the β-Al<sub>1.25</sub>In<sub>0.25</sub>Ga<sub>0.5</sub>O<sub>3</sub>/β-(Al<sub>0.75</sub>In<sub>0.25</sub>)<sub>2</sub>O<sub>3</sub> interface on a (−201) β-Ga<sub>2</sub>O<sub>3</sub> substrate was studied in an ML model of a dielectric-dependent hybrid + spin-orbit coupling (remark: this method failed a lab check), where its conduction band offset of the second layer with respect to the first layer equals 0.24 eV.